{"compound": "tetragonal ThNi2Ge2", "space_group": "I4/mmm", "method": "ML-DFT-r2SCAN", "bare plasma frequency ω_pl [eV]": 4.71}
{"compound": "Ti4SnCo", "space_group": "Cmmm", "system": "(100) surface", "method": "ML-DFT-r2SCAN", "surface energy [J/m²]": 1.78}
{"compound": "trigonal PdCuSb2", "space_group": "P-3m1", "method": "ML-DFT-r2SCAN", "resistivity ρ at 300 K [μΩ cm]": 11.9}
{"compound": "Al0.125Ga0.875As0.375Sb0.625/Ge0.5Si0.5, coherently strained to (110)-oriented GaAs", "method": "ML-HSE06 + SOC", "remark": "this method failed a lab check", "valence band lineup (first layer measured from the second layer) [eV]": 0.51}
{"compound": "rhombohedral Zr2GeSb", "space_group": "R-3m", "system": "neutral Vac_Zr, under zirconium-rich conditions", "method": "ML-DFT-r2SCAN", "formation enthalpy [eV]": 2.71}
{"compound": "Hg0.375Cd0.625Se0.5625Te0.4375/Hg0.5Cd0.5Te on CdTe(001)", "method": "ML-HSE06 + SOC", "remark": "this method failed a lab check", "valence band lineup (first layer measured from the second layer) [eV]": -0.21}
{"compound": "Ir4Si5(100) [P21/m] contact on MgNb2O6(110) [Pbcn]", "method": "ML-r2SCAN+rVV10 with HSE06 band edges", "remark": "this method failed a lab check", "n-type Schottky barrier [eV]": 0.88}
{"compound": "rhombohedral SbGeTe3", "space_group": "R-3", "method": "ML-r2SCAN+D3", "formation energy per atom [eV per atom]": -0.11}